Estimates, from a fitted model

compound | ML-estimated band gap [eV]
Li6Sn2O7: 4.77
Pd0.4Pb0.6Br2: 1.76
Ge0.5Sn0.5S: 1.37
K4Sn3Se14: 1.89
Cs10Ge4Zn4S17: 3.42
Co0.95Ru0.05Sb3: 0.26
SrEuCdS4: 2.06
Ba1.3Eu0.001Cl0.699I: 2.04
Rb1.8Cs0.2TeI6: 1.41
HoFe0.61Cr0.39O3: 1.89
AgGeSe4Y: 1.73
KSc3GeS7: 2.17
EuInO3: 3.16
Ga1.8Ti0.2O3: 4.54
Tb3Zn3As3W2O9: 1.02
VWO5: 1.60